Estimated by a model fitted to DFT

Formula  Symmetry  System  Functional  Remark  Result
monoclinic HfO2  -  Lu on the Hf sublattice as a nearest neighbour of a vacancy left by a missing Hf atom  estimated HSE06  shallow levels aren't counted  E(-3/-5) − E_VBM 2.39 eV
monoclinic ZrO2  -  I_int with charge -1  ML-predicted r2SCAN  -  rate-limiting migration barrier 1.78 eV
4H-SiC  P63mc  tin in place of one carbon atom paired with zinc substituting for silicon  ML-estimated HSE06  -  reaction energy gain for Sn_C(+1) + Zn_Si(0) → Sn_C–Zn_Si(+1) 2.4 eV
diamond cubic Si  No. 227  pair made of F in an interstitial position and vanadium in an interstitial position  estimated HSE  -  association energy (positive if bound) for (F_i–vanadium_i)•• formed from F_i• + vanadium_i• 0.42 eV
corundum (Al2O3)  -  Hf_Al-P_Al complex  surrogate HSE06  -  binding energy (positive if they attract) (between neutral defects) 2.21 eV
wurtzite AlN  P63mc  S-on-N substitution immediately neighbouring Sr at a site normally held by Al  surrogate HSE06  -  binding energy (positive if they attract) (between neutral defects) 4.67 eV
hexagonal GaN  -  complex of N on the Ga site and interstitial vanadium  surrogate HSE06  shallow levels aren't counted  acceptor ionization energy (0/1-) 3.07 eV
β-Ga2O3  -  tungsten substituting for gallium beside a B_Ga substitution  ML-HSE06  -  stabilization energy of the pair in B_Ga(0) + W_Ga(0) → B_Ga–W_Ga(0) 0.15 eV